Rough figures, taken from calculations and perturbed at random

Within approximate HSE06, nitrogen in place of one oxygen atom next to titanium replacing a gallium atom in β-Ga2O3 (remark: N_O–Ti_Ga(+4) may not be converged) is found to have an energy of the +4/+2 transition above the valence band top of 0.52 eV.
F occupying one O site with substitutional C on the O site as its nearest neighbour in polar orthorhombic HfO2 in Pca21 was studied in approximate HSE06 (remark: the host may rearrange around C_O–F_O(+5); C_O–F_O(+5) may not be converged), where its location of ε(+5/+4) above the valence band edge equals 2.68 eV.
Mg on Si's site next to a vacancy of N in β-Si3N4 in P63/m was studied in approximate HSE06, where its ε(-1/-2) − E_V equals 4.81 eV.
A complex of a Ge_Zr substitution and a La_Zr substitution in monoclinic ZrO2 was studied in approximate HSE06 (remark: the host may rearrange around Ge_Zr–La_Zr(+1)), where its energy of the +1/0 transition above the valence band top equals -0.48 eV.
The C_O-Ca_Al pair in α-Al2O3 was studied in approximate HSE06, where its position of the +1/-1 level above the VBM equals 4.02 eV.